Formula & Symmetry & Theory & Poisson ratio \\
\hline
Ge2ZrI8 & C2/m, No. 12 & ML-r²SCAN & 0.254 \\
Sr2Au4ZnSi3 & P-4m2, No. 115 & ML-r²SCAN & 0.326 \\
Sc3FeO3Ge2 & P-62m & ML-r²SCAN & 0.282 \\
NaTa3Cl8 & R-3m, No. 166 & ML-r²SCAN & 0.270 \\
Hf8Nb4Al2GaAg3Bi6 & P3, No. 143 & ML-r²SCAN & 0.300 \\
H3Cu & P-3 & ML-r²SCAN & 0.248 \\
La5Zn5Sb5Se3S2 & R3 & ML-r2SCAN+rVV10 & 0.266 \\
Sc5Rh6Sn & Cmmm, No. 65 & ML-r²SCAN & 0.344 \\
Sc3RhS6 & R-3, No. 148 & ML-r²SCAN & 0.281 \\
Sr8InSnPd6 & Fmmm & ML-r²SCAN & 0.324 \\
AlIn4Ga3O12 & C2/c, No. 15 & ML-r²SCAN & 0.316 \\
CaB12 & Fm-3m & ML-r²SCAN & 0.133 \\
AgBi4Te2 & P3m1, No. 156 & ML-r²SCAN & 0.330 \\
TbFe6HF3 & P2/c, No. 13 & ML-r²SCAN & 0.321 \\
CsPrYCuS5 & P-1, No. 2 & ML-r2SCAN+rVV10 & 0.278 \\
Ni2PtSe4 & P-1, No. 2 & ML-r2SCAN+rVV10 & 0.306 \\
PrMgBe4CrSe8 & P-1, No. 2 & ML-r2SCAN+rVV10 & 0.270 \\
Mg3Zr3PoPd6 & P-1, No. 2 & ML-r²SCAN & 0.372 \\
ScZnAgSn & Pmmm, No. 47 & ML-r²SCAN & 0.295 \\
Cu9(PPd4)8 & P-1, No. 2 & ML-r²SCAN & 0.389 \\
CoNiB & Ima2 & ML-r²SCAN & 0.310 \\
La3Co15Bi8Sb4Pd30 & Fmm2 & ML-r²SCAN & 0.360 \\
Ta3TiIr4 & Pmmm, No. 47 & ML-r²SCAN & 0.327 \\
KY5MgGa2Pd2 & P-1, No. 2 & ML-r²SCAN & 0.300 \\
Gd2Pb & P63/mmc & ML-r²SCAN & 0.279 \\
AgSO2 & Cmmm, No. 65 & ML-r2SCAN+rVV10 & 0.373 \\
Dy5Ti2Si4 & Pbam, No. 55 & ML-r²SCAN & 0.220 \\
La2Ni2Ga & Immm & ML-r²SCAN & 0.365 \\
DyAl4Si2NiB4 & P3m1, No. 156 & ML-r²SCAN & 0.213 \\
Cs2SiTe4 & Cc & ML-r2SCAN+rVV10 & 0.279 \\
LaYAl3 & P4/mmm, No. 123 & ML-r²SCAN & 0.228 \\
H31C24N4ClO8 & P-1, No. 2 & ML-r2SCAN+rVV10 & 0.325 \\